1. Cs2Sn3Te4 (C2/m): ML-r2SCAN+rVV10 electron effective mass 0.3 m0
2. Ni(111) on CaMoO4(001) (scheelite structure): ML-r2SCAN+rVV10 (remark: this method failed a lab check) reversible work per unit area to separate the interface into two free surfaces 0.9 J m⁻²
3. CuRh5S8 (F-43m), (210) surface: ML-r2SCAN meta-GGA specific surface energy 0.9 J m⁻²
4. LaBe2C2 (P4/mbm), (100) surface: ML-r2SCAN meta-GGA Ead of F using r²SCAN -2.9 eV
5. La2Pt3 (Cmcm): ML-r2SCAN meta-GGA plasma frequency 3.1 eV
6. Sr2Ru2O7 (Ima2), (010) surface: ML-r2SCAN meta-GGA ionisation energy 4.8 eV
7. IrSbTe (P2_13), neutral antimony vacancy (V_Sb), Sb-rich: ML-r2SCAN meta-GGA E_f 4.2 eV
8. CaY3Pt3Au3 (P-4): ML-r2SCAN meta-GGA modulus of rigidity 30 GPa
9. In8Pb3 (P-1), (012) surface: ML-r2SCAN meta-GGA specific surface energy 0.3 J m⁻²
10. Ni3N(10-11) (P6_322)/SnF3(100) (Fm-3m) stack: ML-r2SCAN+rVV10 (remark: this method failed a lab check) work per unit area to separate the interface into two free surfaces 1.0 J m⁻²
11. Ir6ZnIn2Fe3 (Immm), (123) surface: ML-BEEF-vdW, on RPBE's structures BEEF-vdW oxygen adsorption energy E_ads 0.1 eV
12. RbSrVGeP3O13 (P2_12_12): ML-r2SCAN+U (remark: without LO-TO splitting) highest phonon wavenumber at q = 0 (without LO–TO splitting) 1229 cm-1
13. Cs9Ag3As2I6 (R-3m): ML-r2SCAN+rVV10 predicted energy band gap 1.7 eV
14. RaTm2Se4 (Pnma), neutral selenium vacancy (V_Se), Se-rich: ML-r2SCAN meta-GGA E_f 4.6 eV
15. CuBSeS (Cc), iridium-for-copper substitution (Ir_Cu): ML-HSE06 hybrid DFT (remark: further charges may be stable) E(0/+) - E_VBM 0.7 eV
16. CaAlTaO5 (C2/c), manganese-for-tantalum substitution (Mn_Ta): ML-r2SCAN with HSE06 band edges (remark: further charges may be stable) E(0/+) - E_VBM 0.8 eV